compound  symmetry  theory  valence-band separation E_v1 − E_v2 [eV]
C₁₆H₁₆O₁₄W  P1̄  ML-r2SCAN+rVV10  0.115
K9Hf3Ga2Bi9S26  P2/m  ML-r2SCAN+rVV10  0.066
K₄V₂OSe₁₀  Pca2₁  ML-r2SCAN+rVV10  0.000
CdC₂O₄·3H₂O  P1̄  ML-r2SCAN meta-GGA  0.028
C₁₇H₁₅InO₂S  P1̄  ML-r2SCAN+rVV10  0.059
C₁₄H₁₂O₁₀Pb₂Se₂  P2₁/c  ML-r2SCAN+rVV10  0.002
Tl₉SmS₆  I4/m  ML-r2SCAN+rVV10  0.235
AcSiSbO₆  P3̄1c  ML-r2SCAN meta-GGA  0.004
Nb₃InAs₂O₁₂  P1̄  ML-r2SCAN meta-GGA  0.104
Ca6Mg5Tl2Ge11O36  Pca21  ML-r2SCAN meta-GGA  0.001
RbCdGaF₆  Imma  ML-r2SCAN meta-GGA  0.102
Ca₂TiO₄  Pbca  ML-r2SCAN meta-GGA  0.000
Li2(SH)Br  Pnma  ML-r2SCAN meta-GGA  0.000
zinc aluminum telluride  I4̄  ML-r2SCAN+rVV10  0.000
BaBi₂GeN₄  Cmcm  ML-r2SCAN meta-GGA  0.057
BaHf₄(PO₄)₆  R3̄  ML-r2SCAN meta-GGA  0.000